# Surrogate-model predictions for real and hypothetical materials (not first-principles results)

We ran ML-r2SCAN on a film of ScIn3 on SiGe(110) and found that its interface energy is 0.59 J/m². We ran ML-r2SCAN on a film of Ho on 6H-SiC(0001) and found that its interface energy is 0.69 J/m². When a film of ScPd2Ga on AlGaN2(0001) is calculated with ML-r2SCAN, the interface energy is 0.74 J/m². When a film of PdGa5 on 6H-SiC(0001) is calculated with ML-r2SCAN, the interface energy is 1.36 J/m².